- ScFe3Ga2 [P6/mmm]: ML-DFT (r2SCAN) predicted E_gap 0.00 eV
- a-As45Ge7Se19Te29: an ML model of a learned potential mass density (ρ) 4.83 g/cm^3
- CoGeO2 [R3m], (0001) surface: ML-r2SCAN+rVV10 surface energy 0.30 J/m2
- bilayer MoZnTeO6: ML-r2SCAN+rVV10 (remark: this method failed a lab check) ideal work of separation 0.539 J/m2
- RhPt3Si4 [Pm]: ML-DFT (r2SCAN) shear modulus μ 88 GPa
- a-Ge0.89Hf0.11O2: ML-r2SCAN+rVV10 (remark: a learned potential made the glass) E_form -1.92 eV/atom
- amorphous SiO2/HfO2 with an oxide layer of 75% Ge and 25% Na: ML-DFT (r2SCAN) (remark: a learned potential made the glass; this method failed a lab check; the HfO2 is largely crystalline) Vth shift -0.555 V
- junction between Sr0.5Pb0.5HfO3 and lead hafnate on a (001) BaHf0.75Ge0.25O3 substrate: an ML model of a dielectric-dependent hybrid + spin-orbit coupling (remark: this method failed a lab check) conduction band discontinuity ΔEc (positive if higher in PbHfO3) -0.81 eV
- a-Se14Sn32Te54: ML-r2SCAN with HSE06's shift (remark: a learned potential made the glass; this method failed a lab check) predicted Eg (Tauc) 0.38 eV
- SmRh(111) [Pm-3m] on a HoTl(111) [Pm-3m] substrate: ML-r2SCAN+rVV10 (remark: this method failed a lab check) work of separation W_sep 3.12 J/m2
- MgBe2Se3 [Imm2], (010)-oriented surface: ML-DFT (r2SCAN) valence band maximum below the vacuum level 6.31 eV
- La8Sc8Si7Sb [P4mm]: ML-DFT (r2SCAN) heat of formation -0.72 eV/atom